a Ti₀.₉Mg₀.₁O₁.₉/InAlAs₂ gate stack was studied in ML-r²SCAN with hybrid band edges (remark: a learned potential made the glass; this method failed a lab check), where its ΔEc (insulator relative to the semiconductor) equals 0.5 eV.